Task: estimate the ML-r2SCAN+rVV10 result for CoAl(110) on CoSi2(110) (fluorite structure) (remark: this method failed a lab check).
Answer: work of adhesion (capped at twice the metal surface energy) 3.83 J/m2

Q: What does ML-DFT (r2SCAN) give for ScCO₃F (P2₁/m)?
A: The highest LO frequency of the IR-active modes is 1723 cm-1.

Q: What does ML-DFT (r2SCAN) give for La2IrPdZn (P4/nmm)?
A: The cell volume per atom is 23.6 Å³/atom.

Q: What does ML-r2SCAN+rVV10 give for Sn₄Cs₃As₁₂Cl₃O₂₄ (P2₁/c)?
A: The electron mass parallel to the c-axis is 2.34 m_e.

Q: What does ML-r2SCAN+rVV10 give for amorphous hafnium silicon niobium tantalum oxide (Hf₀.₃₇Si₀.₃Nb₀.₁₇Ta₀.₁₆O₂.₁₆₅) (remark: a learned potential made the glass)?
A: The average bond length d_avg is 1.935 Å.

Task: estimate the ML-HSE06, of the electrons alone, at long wavelengths result for Ge2Pr2As4Se13 (Pba2).
Answer: optical birefringence 0.175

Q: What does ML-hybrid DFT (HSE06) give for TlRbCs₁₂F₂₄ (P2₁2₁2₁)?
A: The estimated band gap with SOC is 3.26 eV.

Q: What does ML-DFT (r2SCAN) give for Pd₃RhGe₂ (Pm)?
A: The interband ε2 at 2 eV is 21.2.

Task: estimate the ML-r2SCAN+rVV10 result for SnAg₂K₂Te₄ (P2/c).
Answer: ΘD 138 K

Task: estimate the ML-r2SCAN+rVV10 result for a film of BeO₂H₂(001) on K₂Te(111).
Answer: interfacial dipole 0.81 eV

Task: estimate the ML-r2SCAN shifted to the HSE06 gap result for SnScAgS₃ (Pnma).
Answer: direct contribution to the absorption coefficient at 589 nm 1.2 per μm

Task: estimate the ML-r2SCAN+rVV10 result for PrOBr (P4/nmm).
Answer: lattice vibrational free energy at 200 K 18.2 meV per atom

Q: What does ML-DFT (r2SCAN) give for Ag₂Ni₂Ga (I4/mmm)?
A: The density of states at the Fermi level is 0.467 per eV per atom.

Task: estimate the ML-DFT (r2SCAN) result for SrTi(LaO3)2 (R-3).
Answer: atomisation energy per atom 6.63 eV atom⁻¹

Task: estimate the ML-DFT (r2SCAN) result for Pd3Sb2 (Ibam).
Answer: absorption cross section per unit volume of a small sphere in water from 700 to 1350 nm 4.39 μm²/μm³

Q: What does ML-hybrid DFT (HSE06) give for PuBi₂K₂S₆ (C2/m)?
A: The estimated Eg (direct) is 1.90 eV.